Compound	Space group	Theory	Curie Weiss temperature [K]
AlGeMoO6	P42nm	ML-r2SCAN+U	-26